Properties predicted by machine learning.

formula & symmetry & case & method & remark & (0/-1) acceptor level above the valence band [eV] \\
\hline
PtN2S2 & C2/m & H_i & ML-r²SCAN+rVV10 with HSE06 band edges & further charges may be stable & 2.09 \\